Te<sub>5</sub>As<sub>3</sub>P<sub>2</sub>Se<sub>4</sub>S<sub>6</sub> (Pc)
functional: ML-DD-r2SCANH with spin-orbit coupling
predicted band gap: 1.29 eV